Estimates, from a fitted model

# ML-estimated bandgap [eV]; ML-estimated room-temperature thermal conductivity [W/(m K)]; ML-estimated enthalpy of formation ΔH_f [eV/atom]; ML-estimated H_V [GPa]
cubic Si3As0.6N3.4 (Fd-3m): 3.9 23.6 -0.96 29
Pr0.75Bi0.25FeO3: 1.9 2.70 -2.48 8
Nb3.96Hf0.04GaSe8: 0.10 1.53 -0.95 4.2
Ba0.05Pb0.95SO4: 5.1 1.36 -1.62 1.2
O7P2RbTm: 6.9 1.69 -3.00 4.8
AlInHg5Te8: 0.73 0.57 -0.29 0.9
Si0.77Ge0.23: 1.0 53 -0.06 9
In0.85Ga0.15As0.8Sb0.2: 0.35 4.71 -0.26 3.5
KTiAg3Te4: 1.3 0.51 -0.53 1.4
K3Ta2SbS11: 2.1 0.86 -0.94 1.3
LiPSe3: 2.0 1.93 -0.55 1.5
Y0.6Er0.4PO4 (I41/amd): 8.3 7.2 -3.40 7.7
ScAgSe2: 1.3 1.08 -1.24 1.4
Li2MgGeSe4: 2.3 2.68 -1.05 2.3
Cs3Sb0.69Bi1.31Cl9: 2.9 0.300 -1.60 0.70
La2ReO5: 1.1 3.10 -3.08 7.6
K2Zr0.25Sn0.75Br6: 2.6 0.50 -1.49 0.66
CsAlSn2Se6: 2.1 0.53 -0.82 2.1
Eu(AlS2)3: 2.4 1.49 -1.61 3.5
Sr0.9Cu0.1Dy2MnSe5: 1.5 0.97 -1.81 2.5
Cd0.84Hg0.16Se: 1.1 1.64 -0.64 0.9
Na3Gd3TiO8: 4.2 1.42 -3.13 5.8
Cu2Hg0.26Cd0.74SnS4: 1.2 2.06 -0.48 2.4
Cu4P2S9: 2.1 2.03 -0.32 3.0